Approximate values from a learned model for possibly hypothetical materials:

* Zn3(AsO4)2 (012) surface in I212121, from the bulk band edges: ML-r²SCAN IP 8.15 eV
* Ir28Pd9Pt3 in P4mm: ML-r²SCAN bulk modulus K 314 GPa
* Co83Sc17 glass: ML-r²SCAN (remark: a learned potential made the glass; the modulus is about 15% above a fully relaxed glass's) modulus of elasticity in tension 126 GPa
* Ba2NbN3 in C2/c, neutral barium vacancy (V_Ba), under barium-rich conditions: ML-r²SCAN defect formation enthalpy ΔHf 5.43 eV
* MnRh5Ir6 in Immm: ML-r²SCAN plasma frequency 4.52 eV
* CaMg3SiN4 in I41/a: ML-r²SCAN formation energy per atom -1.20 eV atom⁻¹
* MgNbMoPd in Fmm2: ML-r²SCAN formation energy per atom -0.17 eV atom⁻¹
* tetragonal Mn2Au (110) on hexagonal SrIn2P2 (0001): ML-r2SCAN+rVV10 with HSE06 band edges (remark: this method failed a lab check) electron injection barrier 0.97 eV
* cubic Sc2O3 (110)/trigonal SnSe2 (0001) junction: ML-r2SCAN+rVV10 (remark: this method failed a lab check) ideal work of separation 0.39 J/m^2
* Sr2CaMg3O6 in P4/mmm: ML-r²SCAN formation energy per atom -2.84 eV atom⁻¹
* amorphous Ta0.7Si0.3O2.35/4H-SiC gate stack: ML-r2SCAN with hybrid band edges (remark: a learned potential made the glass; this method failed a lab check) conduction band offset of the insulator with respect to the semiconductor 0.63 eV
* Li2C6H4O8S2·2H2O in P-1: ML-r2SCAN+rVV10 (remark: without LO-TO splitting) top zone-centre optical mode 3603 cm⁻¹
* Nd2SnO5 in C2/c: ML-r2SCAN+U (remark: without LO-TO splitting) top zone-centre optical mode 696 cm⁻¹
* Hf3Mo/amorphous HfSiO4: ML-r²SCAN (remark: a learned potential made the glass) unrelaxed work of separation 2.92 J/m^2
* Cs2NiCl5 in P4/mmm: ML-r2SCANh static dielectric constant κ 6.36
* Zr2Pd/Ge (111): ML-r2SCAN with HSE06 band edges (remark: this method failed a lab check) electron injection barrier 0.46 eV
* amorphous P92As8 oxide: ML-r2SCAN+rVV10 (remark: a learned potential made the glass) formation energy per atom (E_form) -2.14 eV atom⁻¹
* Zr2Ni on In2AsP(110): ML-r2SCAN with HSE06 band edges (remark: this method failed a lab check) electron injection barrier -0.08 eV
* Mg4Cd2N (211) surface in I41/amd: ML-r²SCAN surface energy σ 0.97 J/m^2
* Sr2PtSnIn4 in Amm2: ML-r²SCAN bulk modulus K 49.4 GPa
* largely disordered Mo3Ca/amorphous ZrO2: ML-r²SCAN (remark: a learned potential made the glass; this method failed a lab check) metal gate effective work function 3.55 eV
* Rb2HPO4·2H2O in P21/c: ML-r²SCAN predicted E_gap 5.54 eV
* amorphous C86Si8O6 (2.721 g/cc): ML-r2SCAN+rVV10 (remark: a learned potential made the glass) formation energy per atom (E_form) 0.36 eV atom⁻¹
* Mn2CoAl8 in P4/mmm: ML-r²SCAN bulk modulus K 107 GPa